However they are worded, all statements below give machine-learned estimates of the named method's results, not calculations or measurements. Some random noise has been added.

For a system consisting of W2C(111) (ζ-Fe2N structure) coated with Pd(001), with a sheet density of 7.1e14 H atoms per cm² at the boundary (remark: not checked against measurements), the ML-r2SCAN relaxed film-substrate work of separation is about 2.9 J/m2.
[ML-r2SCAN] The film-substrate work of separation (including relaxation, with the impurity remaining on the surface where it is more stable) for a layer of CuZn(110) on a substrate of K2NiF4-type Sr2TiO4(001) with O at a coverage of 0.62 ML sandwiched between them (remark: not checked against measurements) is 0.74 J/m2.
For Al3Sc(111) on C49-type TiSi2(001) with B at 10.5 atoms per nm² where the two meet (remark: this method has passed no lab check, and failed one on pairs that react), the ML-r2SCAN+rVV10 relaxed adhesion energy (work per area to split the interface, minimized over which surface keeps the impurity) is 2.5 J/m².
For the Ta(110)/Ti-ended Mn5Si3-type Ti5Si3(0001) interface after the addition of C at an areal density of 11.2 nm^-2 (remark: not checked against measurements), the ML-r2SCAN relaxed work of adhesion is 3.72 J/m2.
If you need the work of separation (relaxed, with the impurity staying on whichever surface gives the lower energy) for the interface between Ta(110) and rhombohedral trifluoride-type AlF3(10-10) containing C at a dose of 1.3e15 cm^-2 (remark: not checked against measurements), ML-r2SCAN gives 1.2 J/m2.
The short answer is that the ML-r2SCAN film-substrate work of separation (including relaxation, with the impurity remaining on the surface where it is more stable) for Ti-ended Mn5Si3-type Ti5Si3(0001) covered first with Cl impurities at 8.4e14 cm⁻² and then with Sr(001) (remark: not checked against measurements) is 0.7 J/m².
As for C49-type TiSi2(001) covered first with Cl at a coverage of 0.17 ML and then with Zn(0001) (remark: not checked against measurements), the work of separation after relaxation with ML-r2SCAN comes out at 0.9 J/m².
System: VB(111) (CrB structure) covered first with 4.6e14 atoms/cm² of Cl and then with In(101) (remark: not checked against measurements); functional: ML-r2SCAN; work of separation (relaxed separated slabs minus the joined interface, per unit area, with the impurity on its preferred side): about 0.80 J/m².
The ML-r2SCAN relaxed work of separation for Zn(0001) in contact with corundum-type Al2O3(0001) across an interface containing Cl at 11.5 atoms per nm² (remark: not checked against measurements) is 0.6 J/m².
